Machine-learning estimates, not calculations

Crystal & Theory & Interfacial work of separation [J m-2] \\
\hline
W(100) [Im-3m] on top of Ag$_3$Sn(100) [Pmmn] & ML-predicted r2SCAN+rVV10 & 3.2 \\